compound	theory	remark	W_sep [J/m^2]
Cu(110) (Fm-3m) on NaMgAs(001) (P4/nmm)	ML-r²SCAN+rVV10	this method failed a lab check	1.0
ZnGa2S4(100) (I-4) on Si(100) (Fd-3m)	ML-r²SCAN+rVV10	this method failed a lab check	1.4